According to ML-r2SCAN meta-GGA, hexagonal Bi6Ga5ReSb6 (P-62c) has a predicted bandgap energy of 0.00 eV.
According to ML-r²SCAN+rVV10, triclinic V3Pa9Y3SbO32 (P-1) has a predicted bandgap energy of 0.39 eV.
According to ML-r2SCAN meta-GGA, Sc4Al2O (P21/c) has a predicted bandgap energy of 0.00 eV.
According to ML-r2SCAN meta-GGA, cubic InGdF6 (Fm-3m) has a predicted bandgap energy of 6.41 eV.
At the ML-r2SCAN meta-GGA level, Ca2YAgS4 (P2/m) shows a predicted bandgap energy of 1.59 eV.
At the ML-r2SCAN meta-GGA level, monoclinic Mg3Rb2F8 (C2/m) shows a predicted bandgap energy of 7.06 eV.
At the ML-r2SCAN meta-GGA level, SiNiB4 (R3) shows a predicted bandgap energy of 0.00 eV.
According to ML-r2SCAN meta-GGA, Nb2Zn5Al (P4/mmm) has a predicted bandgap energy of 0.00 eV.
At the ML-r2SCAN meta-GGA level, orthorhombic Pd4Cu2Ca3Sr3 (F222) shows a predicted bandgap energy of 0.00 eV.
At the ML-r²SCAN+rVV10 level, rhombohedral Sr6N2S3 (R-3c) shows a predicted bandgap energy of 1.73 eV.
At the ML-r2SCAN meta-GGA level, triclinic PtSr3Te4 (P-1) shows a predicted bandgap energy of 0.61 eV.
At the ML-r2SCAN meta-GGA level, orthorhombic CaLi2Si (Amm2) shows a predicted bandgap energy of 0.00 eV.